Surrogate-model predictions

estimated r2SCAN+rVV10 predicts that rhombohedral Sr2NBr(10-14) deposited on trigonal HfS2(0001) has a work of separation of 0.53 J/m².

estimated r2SCAN+rVV10 predicts that L12 ThRh3(111) deposited on hexagonal Ta2AlC(0001) has a work of separation of 4.91 J/m².